Estimates, from a fitted model

compound | ML-estimated bandgap [eV]
KPrZnTe3, 1.72
NaBa0.04Ta0.96O3, 3.95
FeSb2S, 0.33
SrLiP, 2.10
NaInS1.19Se0.81, 2.63
GaAs0.6N0.4, 1.22
LaMn0.3Zn0.7PO, 1.20
SbRhO, 1.26